Estimated by a model fitted to DFT

crystal & space group & case & functional & result \\
\hline
α-quartz SiO$_{2}$ & - & selenium–zirconium defect pair (Se$_{\mathrm{O}}$–Zr$_{\mathrm{Si}}$) & ML-predicted HSE06 & binding energy for Fermi level in the middle of the gap (positive if bound) 0.14 eV \\
aluminum arsenide AlAs & - & niobium–scandium defect pair (Nb$_{\mathrm{Al}}$–Sc$_{\mathrm{Al}}$) & ML-HSE06 & binding energy for Nb$_{\mathrm{Al}}^{•}$ + Sc$_{\mathrm{Al}}^{×}$ → (Nb$_{\mathrm{Al}}$-Sc$_{\mathrm{Al}}$)$^{•}$ (positive if bound) 0.11 eV \\
gallium antimonide GaSb & - & indium–hydrogen defect pair (In$_{\mathrm{Ga}}$–H$_{\mathrm{i}}$) & ML-estimated HSE06 & binding energy for In$_{\mathrm{Ga}}^{×}$ + H$_{\mathrm{i}}^{•}$ → (In$_{\mathrm{Ga}}$-H$_{\mathrm{i}}$)$^{•}$ (positive if bound) 0.05 eV \\
zinc-blende GaP & F-43m & Y on Ga's site next to interstitial N & estimated HSE06 & binding energy for Y$_{\mathrm{Ga}}^{×}$ + N$_{\mathrm{i}}$′ → (Y$_{\mathrm{Ga}}$-N$_{\mathrm{i}}$)′ (positive if bound) 0.41 eV \\